ML estimates (not simulated directly).

[ML-r²SCAN] SiO₂/HfO₂ (amorphous, oxide dipole layer with Mg/W = 50/50) (remark: a learned potential made the glass; this method failed a lab check; the HfO2 is largely crystalline): V_th shift = -0.20 V